Estimates, from a fitted model

# ML-estimated enthalpy of formation [eV atom⁻¹]; ML-estimated Debye temperature [K]
MoCu2O5 (C2/m): -1.39 315
CaSiInClO4: -2.75 434
V2NiS6: -0.78 339
Ti3Fe4Si2C3: -0.58 607
CuAs0.99Sb0.01O5.5H4 (P-1): -1.13 387
Cl5Br: -0.14 142
Ir2Ti: -0.64 344
WEr6S12: -1.94 278
MnPr2N3: -1.37 390
KCl0.72Br0.28: -2.21 210
SOF: -1.29 205
WK4O5: -2.14 276
Rh2Hf (P63/mmc): -0.74 292
Dy5Al3: -0.42 240
CrCl6: -0.71 166
BiS0.15Se0.85I: -0.36 128